# Properties predicted by machine learning for known or invented materials

SrCa2Mg (113) surface (space group P4/mmm) / ML-DFT-PBEsol / vacuum work function 2.85 eV
CaV4O4(PO4)4 (space group P-1) / ML-r2SCAN+U / effective mass of a hole (m*h) 7.9 mₑ